compound  space group  functional  volume-specific absorption cross-section σ_abs/V of a small sphere in H₂O (400–700 nm) [μm²/μm³]
In3Cu2RhO9  P-3m1  ML-r2SCAN+U  10.2